A fitted model's guesses for possibly hypothetical materials:

1. LiPb(01-12) on AlF3(0001), lattice match 4: ML-r²SCAN+rVV10 with HSE06 band edges (remark: this method failed a lab check) barrier height ΦBn 2.36 eV
2. hexagonal C(0001) on La2O2Te(101): ML-r²SCAN+rVV10 with HSE06 band edges (remark: this method failed a lab check) barrier height ΦBn 2.81 eV
3. Fm-3m Au(100) on P-4m2 InGaAs2(100) [zincblende (110)]: ML-r²SCAN+rVV10 with HSE06 band edges (remark: this method failed a lab check) barrier height ΦBn 0.13 eV
4. Fm-3m ErSb(100) on F-43m ZnSe(110): ML-r²SCAN+rVV10 with HSE06 band edges (remark: this method failed a lab check; 4f levels left out) barrier height ΦBn 0.72 eV
5. TiSi(001) on CuScO2(10-10): ML-r²SCAN+rVV10 with HSE06 band edges (remark: this method failed a lab check) barrier height ΦBn 1.51 eV
6. Au(100) on RbLaO2(10-14), lattice match 2: ML-r²SCAN+rVV10 with HSE06 band edges (remark: this method failed a lab check) barrier height ΦBn 2.99 eV
7. Pnma PtGe(011) on P42/mbc SeO2(100): ML-r²SCAN+rVV10 with HSE06 band edges (remark: this method failed a lab check) barrier height ΦBn 0.98 eV
8. Ta2Te3(20-1) on Pb3O4(100): ML-r²SCAN+rVV10 with HSE06 band edges (remark: this method failed a lab check) barrier height ΦBn 0.27 eV
9. SrSn2As2(0001) on InGaP2(112) [zincblende (110)]: ML-r²SCAN+rVV10 with HSE06 band edges (remark: this method failed a lab check) barrier height ΦBn 0.87 eV
10. Cr2AlC(0001) on PdSe(110): ML-r²SCAN+rVV10 with HSE06 band edges (remark: this method failed a lab check) barrier height ΦBn 0.11 eV
11. Fe3Si(110) on SiC(110) [F-43m]: ML-r²SCAN+rVV10 with HSE06 band edges (remark: this method failed a lab check) barrier height ΦBn 0.54 eV
12. P63/mmc Nb4AlC3(0001) on Fd-3m La2Zr2O7(110): ML-r²SCAN+rVV10 with HSE06 band edges (remark: this method failed a lab check) barrier height ΦBn 1.62 eV